These calculated values have been blurred a little, so none is exact

1. 4H-SiC in P63mc, vacancy of Si next to interstitial F: approximate HSE06 (remark: v_Si–F_i(+1) can rearrange into a lower defect; v_Si–F_i can rearrange into a lower defect; v_Si can rearrange into a lower defect) pairing energy (V<sub>Si</sub> (q = 0) + F<sub>i</sub> (q = +1) -> (V<sub>Si</sub>–F<sub>i</sub>) (q = +1), energy released on pairing) 3.27 eV
2. polar orthorhombic hafnia in Pca2<sub>1</sub>, No. 29, Zr<sub>Hf</sub>-V<sub>Hf</sub> pair: approximate HSE06 (remark: Zr_Hf–v_Hf(-4) may not be converged; Zr_Hf–v_Hf can rearrange into a lower defect; v_Hf(-4) may not be converged; v_Hf can rearrange into a lower defect) pairing energy (E<sub>F</sub> = E<sub>v</sub> + E<sub>g</sub>/2, energy released on pairing) 0.06 eV
3. monoclinic zirconium dioxide in P2<sub>1</sub>/c, No. 14, Mg<sub>Zr</sub>-N<sub>O</sub> pair: approximate HSE06 pairing energy (n-type limit, E<sub>F</sub> = E<sub>c</sub>, energy released on pairing) -0.66 eV